At the ML-r2SCAN+rVV10 with HSE06 band edges level, cubic GeTe(100) grown on perovskite LaLuO₃(100), coincidence cell 3 shows a ΔE_v (GeTe relative to LaLuO₃) of 3.5 eV.
At the ML-r2SCAN level, Ta₅₁Fe₃₆B₆P₇ glass (at.%) (remark: a learned potential made the glass; the modulus is about 15% above a fully relaxed glass's) shows a tensile modulus of 161 GPa.
At the ML-r2SCAN+rVV10 level, monolayer MoTe2 on VN(100) shows a work per unit area to rigidly separate the interface of 0.6 J/m2.
At the ML-r2SCAN+rVV10 level, RbCuPaTe₃ (Cmcm, no. 63) shows an E_form of -1.0 eV/atom.
At the ML-r2SCAN level, amorphous Hf44Zn38La18 oxide (remark: a learned potential made the glass) shows a static relative permittivity ε_r of 19.
At the ML-HSE06 level, Cs4TlPb3I6Br5 (Cc) shows an estimated electronic band gap of 2.7 eV.
At the ML-r2SCAN level, LiAlSiO4 (R3) shows a bulk modulus B_0 of 101 GPa.
At the ML-r2SCAN+rVV10 level, Cs3AgSe2 (R-3c) shows an elastic shear modulus of 4.6 GPa.
According to ML-r2SCAN+rVV10 with HSE06 band edges, cubic ZnS(110) grown on Fe₂O(110) [Pn3̄m], coincidence cell 2 has a ΔE_v (ZnS relative to Fe₂O) of -1.1 eV.
According to ML-r2SCAN+rVV10, Sr and Te on each other's sites in Sr₂Ca₆BTe₈S (Pm3̄m, no. 221) (charge: 0) has a close anti-site pair energy of 5.5 eV.
According to ML-HSE06, lithium on the magnesium site (Li_Mg) in MgCN₂ (R3̄m, no. 166) (remark: further charges may be stable) has a transition level ε(0/−) measured from the VBM of 0.3 eV.
According to ML-r2SCAN, Ba₂TaO₃N (Cmcm, no. 63) has a bulk modulus B_0 of 118 GPa.